Approximate values from a learned model for real and hypothetical materials

ML-DFT-r2SCAN gives tetragonal Hf2NbO (P4/mmm) a 700–1350 nm absorption cross section per volume of a sphere in water in the small-particle limit of 4.6 μm²/μm³.
ML-r²SCAN+rVV10 predicts that monoclinic Ba4Au3 (Cm) has a 700–1350 nm absorption cross section per volume of a sphere in water in the small-particle limit of 6.8 μm²/μm³.
ML-DFT-r2SCAN gives rhombohedral Mn4Ga12AsP (R-3m) a 700–1350 nm absorption cross section per volume of a sphere in water in the small-particle limit of 3.8 μm²/μm³.
ML-DFT-r2SCAN gives tetragonal VMo2 (I4/mmm) a 700–1350 nm absorption cross section per volume of a sphere in water in the small-particle limit of 3.7 μm²/μm³.